# Properties predicted by machine learning for possibly hypothetical materials

| compound | theory | remark | result |
|---|---|---|---|
| amorphous As24Ge23S48Te5 | ML-HSE06 | a learned potential made the glass | estimated gap without tail states 2.3 eV |
| La–Si–Ta–Al–O glass (15.8 at.% La, 14.3 at.% Si, 3.2 at.% Ta, 2.5 at.% Al and 64.2 at.% O) | ML-r2SCAN | a learned potential made the glass | estimated gap with tail states 4.4 eV |
| Si–Mg–O glass (25.7 at.% Si, 11.5 at.% Mg and 62.8 at.% O) | ML-HSE06 | a learned potential made the glass | estimated gap with tail states 5.5 eV |
| Ta–Mg–Y–O–N glass (19.6 at.% Ta, 16.1 at.% Mg, 2.7 at.% Y, 46.8 at.% O and 14.8 at.% N) | ML-HSE06 | a learned potential made the glass | estimated gap with tail states 3.8 eV |
| Y–Si–Sc–O glass (18.2 at.% Y, 14.5 at.% Si, 4.5 at.% Sc and 62.9 at.% O) | ML-HSE06 | a learned potential made the glass | estimated gap with tail states 5.6 eV |
| Sr–Si–Ta–O–N glass (24 at.% Sr, 14.3 at.% Si, 3.8 at.% Ta, 49.8 at.% O and 8.1 at.% N) | ML-HSE06 | a learned potential made the glass | estimated gap with tail states 4.2 eV |
| Si–Mg–Al–O glass (30.6 at.% Si, 2.4 at.% Mg, 1.4 at.% Al and 65.6 at.% O) | ML-r2SCAN | a learned potential made the glass | estimated gap with tail states 4.9 eV |
| GeSbTeS glass (atomic ratio Ge:Sb:Te:S = 17:11:39:33) | ML-r2SCAN+D3 | a learned potential made the glass | estimated gap without tail states 1.3 eV |
| amorphous Al47Si38Ta15 oxide | ML-r2SCAN | a learned potential made the glass | estimated gap with tail states 3.9 eV |
| amorphous Sb16Ga5Se38S41 | ML-r2SCAN+D3 | a learned potential made the glass | estimated gap without tail states 1.2 eV |
| amorphous Si30Ta28La26Y16 oxynitride with 26% N | ML-HSE06 | a learned potential made the glass | estimated gap with tail states 4.0 eV |
| Si–Ti–La–O glass (19.6 at.% Si, 8.6 at.% Ti, 6.2 at.% La and 65.6 at.% O) | ML-r2SCAN | a learned potential made the glass | estimated gap with tail states 3.4 eV |
| amorphous Ti57Ge32La11 oxynitride with 33% N | ML-r2SCAN | a learned potential made the glass | estimated gap with tail states 2.2 eV |
| AsSbSeS glass (atomic ratio As:Sb:Se:S = 40:14:20:26) | ML-HSE06 | a learned potential made the glass | estimated gap without tail states 2.1 eV |
| GaGeTe glass (atomic ratio Ga:Ge:Te = 68:18:14) | ML-HSE06 | a learned potential made the glass | estimated gap without tail states 1.7 eV |
| Al–Si–O–N glass (20.6 at.% Al, 18.3 at.% Si, 48.3 at.% O and 12.8 at.% N) | ML-HSE06 | a learned potential made the glass | estimated gap with tail states 4.6 eV |
| amorphous Si39Mg39Y22 oxynitride with 23% N | ML-r2SCAN | a learned potential made the glass | estimated gap with tail states 3.4 eV |
| Si–Ta–O glass (27.6 at.% Si, 4.9 at.% Ta and 67.5 at.% O) | ML-HSE06 | a learned potential made the glass | estimated gap with tail states 5.7 eV |
| Y–Sr–Si–La–O glass (20.7 at.% Y, 11.6 at.% Sr, 5 at.% Si, 4.1 at.% La and 58.7 at.% O) | ML-HSE06 | a learned potential made the glass | estimated gap with tail states 4.8 eV |
| amorphous Ge16Si17S9Te50Se8 | ML-HSE06 | a learned potential made the glass | estimated gap without tail states 1.7 eV |
| AsTeSe glass (atomic ratio As:Te:Se = 48:27:25) | ML-HSE06 | a learned potential made the glass | estimated gap without tail states 1.7 eV |
| GeSbTe glass (atomic ratio Ge:Sb:Te = 36:2:62) | ML-r2SCAN+D3 | a learned potential made the glass | estimated gap without tail states 0.9 eV |
| SiSbSeS glass (atomic ratio Si:Sb:Se:S = 19:11:43:27) | ML-HSE06 | a learned potential made the glass | estimated gap without tail states 2.7 eV |
| amorphous Si60Sr31Al9 oxynitride with 20% N | ML-HSE06 | a learned potential made the glass | estimated gap with tail states 4.4 eV |